# Properties predicted by machine learning for known or invented materials (not first-principles results)

We ran ML-r²SCAN+rVV10 shifted to the HSE06 gap on Ag1 S1 Sc1 Se1 in R3m, #160 and found that its n∞ is 2.7.

We ran ML-r²SCAN+U shifted to the HSE06 gap on cadmium orthosilicate in Pnma, #62 and found that its n∞ is 1.8.

When Cu12 Mo3 O36 Te5 in Pm, #6 is calculated with ML-r²SCAN shifted to the HSE06 gap, the n∞ is 2.1.

We ran ML-r²SCAN+U shifted to the HSE06 gap on Co2 Mg1 O10 P2 in P2_1/c, #14 and found that its n∞ is 2.2.

We ran ML-r²SCAN shifted to the HSE06 gap on Na2PbBr4 in R-3m and found that its n∞ is 1.9.

When K2NiNp3O12 in C2/m is calculated with ML-r²SCAN shifted to the HSE06 gap, the n∞ is 2.0.

We ran ML-r²SCAN shifted to the HSE06 gap on Gd3 O3 Os1 in C2/m, #12 and found that its n∞ is 3.3.

We ran ML-r²SCAN+U shifted to the HSE06 gap on Ca3Pd2Ga2O10 in Pc and found that its n∞ is 2.4.

When AgSb2Br5Cl2 in P63 is calculated with ML-r²SCAN+rVV10 shifted to the HSE06 gap, the n∞ is 2.2.

When C3H7CdCl2NO2 in Pna2_1, #33 is calculated with ML-r²SCAN+rVV10 shifted to the HSE06 gap, the n∞ is 1.7.

We ran ML-r²SCAN+rVV10 shifted to the HSE06 gap on ordered AlSe0.25S0.75 in P2/c, #13 and found that its n∞ is 2.4.

We ran ML-r²SCAN+U shifted to the HSE06 gap on lanthanum oxyfluoride in Pmc2_1, #26 and found that its n∞ is 1.8.

When Au2 Cu3 F14 Mn1 in C2/c, #15 is calculated with ML-r²SCAN shifted to the HSE06 gap, the n∞ is 2.0.

When K1 Mo1 Rb1 Se5 Si2 in Pca2_1, #29 is calculated with ML-r²SCAN+rVV10 shifted to the HSE06 gap, the n∞ is 2.5.

When Po1 Se4 U1 in C2/m, #12 is calculated with ML-r²SCAN+rVV10 shifted to the HSE06 gap, the n∞ is 3.0.

We ran ML-r²SCAN+U shifted to the HSE06 gap on O10 Pu4 W1 in I4/m, #87 and found that its n∞ is 2.5.